Surrogate-model predictions

We ran ML-estimated HSE on substitutional carbon on the gallium site complexed with substitutional strontium on the gallium site in zinc-blende GaAs [#216] (remark: shallow levels aren't counted) and found that its charge-state transition level (+1/0) referenced to the VBM is 0.06 eV.
When substitutional calcium on the silicon site complexed with substitutional magnesium on the silicon site in beta-Si3N4 is calculated with ML-predicted HSE (remark: shallow levels aren't counted), the charge-state transition level (+1/0) referenced to the VBM is 0.3 eV.
When copper in an interstitial position complexed with fluorine in an interstitial position in monoclinic HfO2 is calculated with surrogate HSE, the pair binding energy for Cu(i)^{••} + F(i)′ -> (Cu(i)-F(i))^{•} (> 0 is attractive) is 0.86 eV.
We ran ML-predicted HSE on substitutional yttrium on the boron site complexed with carbon in an interstitial position in cubic BAs and found that its pair binding energy for neutral defects (> 0 is attractive) is 0.46 eV.
When substitutional lithium on the zinc site complexed with substitutional silicon on the indium site in InGaZnO4 [#10] (ordered arrangement of the alloy atoms) is calculated with ML-estimated HSE, the pair binding energy for neutral defects (> 0 is attractive) is 2.85 eV.
When substitutional rhenium on the zinc site complexed with chromium in an interstitial position in B4 ZnO is calculated with estimated HSE (remark: shallow levels aren't counted), the charge-state transition level (+2/+1) referenced to the VBM is 1.85 eV.
When Be on Ga's site next to Mg on Ga's site in zinc-blende GaP [F-43m] is calculated with ML-HSE, the pair binding energy for Be(Ga)′ + Mg(Ga)′ -> (Be(Ga)-Mg(Ga))′′ (> 0 is attractive) is -0.32 eV.
When vanadium migration by the interstitial mechanism in SnO2 [P42/mnm] (rutile, charge +2) is calculated with estimated r²SCAN, the migration barrier is 0.97 eV.
We ran ML-predicted HSE on substitutional beryllium on the boron site complexed with oxygen in an interstitial position in h-BN [#194] (remark: shallow levels aren't counted) and found that its charge-state transition level (+1/0) referenced to the VBM is 0.45 eV.
When an oxygen-site vacancy complexed with fluorine in an interstitial position in bixbyite In2O3 is calculated with ML-estimated HSE (remark: shallow levels aren't counted), the charge-state transition level (+2/+1) referenced to the VBM is 0.15 eV.
When substitutional carbon on the nitrogen site complexed with substitutional lutetium on the gallium site in wurtzite GaN is calculated with surrogate HSE (remark: shallow levels aren't counted), the charge-state transition level (+3/0) referenced to the VBM is 0.29 eV.
We ran ML-HSE on carbon in an interstitial position complexed with lithium in an interstitial position in hexagonal GeO2 (remark: shallow levels aren't counted) and found that its charge-state transition level (0/−1) referenced to the VBM is 4.19 eV.
When substitutional sodium on the aluminum site complexed with substitutional tellurium on the oxygen site in alpha-Al2O3 [#167] is calculated with estimated HSE, the pair binding energy for Na(Al)′′ + Te(O)^{•} -> (Na(Al)-Te(O))′ (> 0 is attractive) is 1.87 eV.
When substitutional sodium on the molybdenum site complexed with chlorine in an interstitial position in 2H-MoS2 is calculated with surrogate HSE (remark: shallow levels aren't counted), the charge-state transition level (−1/−2) referenced to the VBM is 0.8 eV.
We ran estimated HSE on substitutional bismuth on the carbon site complexed with substitutional vanadium on the silicon site in 4H-SiC [#186] and found that its pair binding energy for n-type limit, EF = Ec (> 0 is attractive) is 0.64 eV.
We ran ML-HSE on substitutional rhenium on the gallium site complexed with substitutional silicon on the gallium site in beta-Ga2O3 and found that its pair binding energy for Re(Ga)^{••} + Si(Ga)^{•} -> (Re(Ga)-Si(Ga))^{•••} (> 0 is attractive) is -0.6 eV.
When substitutional aluminum on the silicon site complexed with substitutional nitrogen on the oxygen site in low quartz (SiO2) is calculated with ML-HSE, the pair binding energy for p-type limit, EF = Ev (> 0 is attractive) is 3.19 eV.
When Ni on Al's site next to interstitial Li in wurtzite AlN [P63mc] is calculated with surrogate HSE, the pair binding energy for Ni(Al)′′ + Li(i)^{•} -> (Ni(Al)-Li(i))′ (> 0 is attractive) is 1.8 eV.
We ran ML-HSE on substitutional boron on the zirconium site complexed with an oxygen-site vacancy in monoclinic ZrO2 [#14] and found that its pair binding energy for B(Zr)′ + V(O)^{••} -> (B(Zr)-V(O))^{•} (> 0 is attractive) is 1.65 eV.
When diffusion of nitrogen-site boron via nitrogen vacancies in WC-type TaN is calculated with ML-estimated r²SCAN, the migration barrier is 4.26 eV.
We ran ML-estimated r²SCAN on diffusion of molybdenum-site zinc via molybdenum vacancies in bcc Mo and found that its migration barrier is 1.53 eV.
We ran ML-predicted HSE on interstitial Fe next to interstitial Li in zinc-blende SiGe [F-43m] (an ordered alloy) (remark: shallow levels aren't counted) and found that its charge-state transition level (+2/+1) referenced to the VBM is 0.18 eV.
When Ge on Zn's site next to a vacancy of Se in zinc-blende ZnSe [F-43m] is calculated with ML-estimated HSE, the pair binding energy for Ge(Zn)^{••} + V(Se)^{×} -> (Ge(Zn)-V(Se))^{••} (> 0 is attractive) is 0.92 eV.
We ran ML-HSE on Ga on Mg's site next to Sb on Mg's site in MgO [Fm-3m] (remark: shallow levels aren't counted) and found that its charge-state transition level (+3/+2) referenced to the VBM is 2.56 eV.